Estimated by a model fitted to DFT

Within ML-predicted r2SCAN+rVV10, the cubic YAg(111)/hexagonal Ti2AlC(0001) interface is found to have a work of separation of 3 J m⁻². Within ML-predicted r2SCAN+rVV10, the cubic SrMg(110)/hexagonal Hf2S(0001) interface is found to have a work of separation of 2.4 J m⁻². Fm-3m LuN(100) on P21/c Pb2O3(10-1) was studied in ML-predicted r2SCAN+rVV10, where its work of separation equals 1.8 J m⁻². Within ML-predicted r2SCAN+rVV10, P-43m Cu3VSe4(110) on Aem2 Bi2TeO5(100) is found to have a work of separation of 0.5 J m⁻². Within ML-predicted r2SCAN+rVV10, the TaN(10-10) (P-6m2)/orthorhombic Cu2GeTe3(010) interface is found to have a work of separation of 0.5 J m⁻². Within ML-predicted r2SCAN+rVV10, Ag(111) on LiF(110) (rock salt structure) (remark: this method failed a lab check: a work of adhesion's change between two substrates) is found to have a work of separation of 0.5 J m⁻². the cubic PaN(111)/orthorhombic Ni2Si(001) interface was studied in ML-predicted r2SCAN+rVV10, where its work of separation equals 4.1 J m⁻². Within ML-predicted r2SCAN+rVV10, the cubic ThTe(110)/rhombohedral InSe(0001) interface (remark: this method failed a lab check: work of separation) is found to have a work of separation of 0.7 J m⁻². Within ML-predicted r2SCAN+rVV10, the orthorhombic PtSi(011)/hexagonal Cd(0001) interface is found to have a work of separation of 1.5 J m⁻². the tetragonal GeO2(110)/cubic SnTe(110) interface was studied in ML-predicted r2SCAN+rVV10, where its work of separation equals 0.7 J m⁻². Within ML-predicted r2SCAN+rVV10, P63/mmc Os(10-11) on Fm-3m ScSb(100) is found to have a work of separation of 2.9 J m⁻². Within ML-predicted r2SCAN+rVV10, the rhombohedral NaRhO2(10-14)/hexagonal BaAgSb(11-20) interface is found to have a work of separation of 1.1 J m⁻². C2/c Ta6S(100) on Pm-3n Nb3Ge(110) was studied in ML-predicted r2SCAN+rVV10, where its work of separation equals 4.3 J m⁻². the cubic PrHg(111)/cubic ScSe(100) interface was studied in ML-predicted r2SCAN+rVV10, where its work of separation equals 1.1 J m⁻². Fm-3m Co(110) on I4/mcm TiSb2(101) was studied in ML-predicted r2SCAN+rVV10, where its work of separation equals 3.2 J m⁻². Within ML-predicted r2SCAN+rVV10, the cubic Mo3Si(100)/monoclinic NbSe3(001) interface is found to have a work of separation of 2.4 J m⁻². Within ML-predicted r2SCAN+rVV10, the Au(001)–Bi2O3(−101) (bismite structure) interface (remark: this method failed a lab check: a work of adhesion's change between two substrates) is found to have a work of separation of 0.8 J m⁻². Within ML-predicted r2SCAN+rVV10, the cubic HoRh(111)/tetragonal MoSi2(101) interface is found to have a work of separation of 3.9 J m⁻². Within ML-predicted r2SCAN+rVV10, the cubic ThTe(110)/hexagonal TaSi2(10-10) interface is found to have a work of separation of 2.5 J m⁻². P42/mnm TaO2(110) on Pm-3m VIr3(111) was studied in ML-predicted r2SCAN+rVV10, where its work of separation equals 2.3 J m⁻². the tetragonal WSi2(101)/hexagonal BN(0001) interface was studied in ML-predicted r2SCAN+rVV10 (remark: this method failed a lab check: work of separation), where its work of separation equals 0.4 J m⁻². the cubic SrHg(100)/TaN(11-20) (P-62m) interface was studied in ML-predicted r2SCAN+rVV10, where its work of separation equals 2.4 J m⁻². Within ML-predicted r2SCAN+rVV10, the monoclinic Ta2Te3(20-1)/tetragonal Hf2Ge(112) interface is found to have a work of separation of 1.3 J m⁻². P6422 TaSi2(0001) on P-3m1 CaZn2As2(0001) was studied in ML-predicted r2SCAN+rVV10 (remark: this method failed a lab check: work of separation), where its work of separation equals 1.6 J m⁻². the Sb(0001)–HfO2(001) (tetragonal zirconia structure) interface was studied in ML-predicted r2SCAN+rVV10 (remark: this method failed a lab check: a work of adhesion's change between two substrates), where its work of separation equals 0.3 J m⁻². the tetragonal IrO2(100)/tetragonal HfSiS(001) interface was studied in ML-predicted r2SCAN+rVV10, where its work of separation equals 1.5 J m⁻². Within ML-predicted r2SCAN+rVV10, the cubic LaRh2(111)/trigonal MgO2H2(0001) interface (remark: this method failed a lab check: work of separation) is found to have a work of separation of 1.1 J m⁻². the cubic TlBr(110)/monoclinic LaNbO4(110) interface was studied in ML-predicted r2SCAN+rVV10, where its work of separation equals 0.7 J m⁻². the Ba(110)–B-terminated YB2(0001) (aluminium diboride structure) interface was studied in ML-predicted r2SCAN+rVV10 (remark: this method has passed no lab check, and failed one on pairs that react), where its work of separation equals 3.2 J m⁻². the orthorhombic VB(001)/rhombohedral Sb2TeSe2(0001) interface was studied in ML-predicted r2SCAN+rVV10 (remark: this method failed a lab check: work of separation), where its work of separation equals 1.4 J m⁻². the tetragonal CuGaSe2(110)/tetragonal HgCdTe2(100) [zincblende (110)] interface was studied in ML-predicted r2SCAN+rVV10, where its work of separation equals 0.3 J m⁻². the cubic Cu(100)/cubic SnTe(100) interface was studied in ML-predicted r2SCAN+rVV10 (remark: this method failed a lab check: work of separation), where its work of separation equals 1.5 J m⁻².